Calculated results with some random noise added

With approximate HSE06, we obtain for the V_Al defect with the Be-on-Al substitution as its nearest neighbour in wurtzite AlN (remark: Be_Al–v_Al(+2) can rearrange into a lower defect; the host may rearrange around Be_Al–v_Al(+2); Be_Al–v_Al(+1) can rearrange into a lower defect; the host may rearrange around Be_Al–v_Al(+1); Be_Al–v_Al can rearrange into a lower defect) an energy of the +2/+1 transition above the valence band top of 0.36 eV.
With approximate HSE06, we obtain for one Al atom in place of a host Hf atom adjacent to one N atom in place of a host O atom in monoclinic HfO2 (remark: the host may rearrange around N_O(+3)) a charge-conserving binding energy for Al_Hf(-1) + N_O(+3) → Al_Hf–N_O(+2) of 3.1 eV.
Calculations on an empty C lattice site and the C vacancy side by side in zinc-blende SiC with approximate HSE06 yield a E(+4/+3) − E_VBM of 0.29 eV.
With approximate HSE06, we obtain for interstitial H next to interstitial O in hexagonal La2O3 a stabilization energy of the pair in H_i(+1) + O_i(0) → H_i–O_i(+1) of -0.2 eV.